Estimates, from a fitted model

# ML-estimated band gap [eV]; ML-estimated melting temperature T_m [K]; ML-estimated Debye θ [K]; ML-estimated shear modulus [GPa]; ML-estimated volume per atom [Å³]
Fe$_{2}$OSeO$_{3}$ 2.16 1247 375 36.5 12.54
SrAlRhO$_{4}$ (strontium aluminum rhodium oxide) 2.24 1784 450 58 12.64
Al$_{1.98}$K$_{0.02}$Se$_{3}$ (aluminum potassium selenide) 3.14 1419 262 20.8 24.8
Cu$_{2}$TeS$_{3}$ 1.32 830 263 22.5 19.85
KEuBr$_{3}$ (potassium europium bromide) 3.02 927 151 8.9 36.0
TlAsSeS 1.65 639 148 10.0 26.3
Mg$_{0.3}$Ca$_{0.7}$HCl 4.85 1012 370 23.8 16.71
La(AlS$_{2}$)$_{3}$ 3.21 1532 345 28.2 21.3